Estimates, from a fitted model

Columns: ML-estimated forbidden gap [electron-volts]; ML-estimated highest zone-center phonon frequency [cm⁻¹]; ML-estimated incompressibility [GPa]
KI0.94Cl0.06: 6.03, 120, 12.6
BaHf0.98Ti0.02N2: 2.09, 740, 102
Au3GaO6: 1.95, 680, 123
INiSc: 0.80, 280, 39.9
Ba3P5NS14: 3.34, 750, 25.8
InLi5Se4: 2.90, 380, 33.9
SiC0.96Al0.04: 2.57, 880, 208
O9PbSb2Ta2: 3.31, 890, 90
CdGe4O12Zn3 [Im-3]: 4.10, 790, 183
V0.6CdAs1.4P4O14 [P-1]: 2.74, 1300, 54
GeBi1.9Sb0.1S4: 1.13, 340, 36.2
CeIMnTe2: 1.64, 210, 27.7
CuGeSe4: 1.29, 290, 30.7
SrMgSO: 4.21, 540, 73
Be0.3Zn0.7O: 4.17, 760, 156
AgCrSe4: 0.53, 290, 52